Machine-learning estimates, not calculations

ML-estimated r2SCAN+rVV10 predicts that Amm2 KNbO3(100) on Pnnm CaCl2(010) has a work of separation of 0.31 J/m².
ML-estimated r2SCAN+rVV10 gives the Nb₂C(011̄1)–Cd(0001) interface (remark: this method has passed no lab check, and failed one on pairs that react) a work of separation of 2.08 J/m².
ML-estimated r2SCAN+rVV10 gives ErMg(100) (Pm3̄m) covered by Ni₃C(112̄3) (R3̄c) a work of separation of 4 J/m².
ML-estimated r2SCAN+rVV10 predicts that K₂PtCl₄(001) (P4/mmm) covered by Nb₃S₄(101̄0) (P6₃/m) (remark: this method failed a lab check: work of separation) has a work of separation of 1.29 J/m².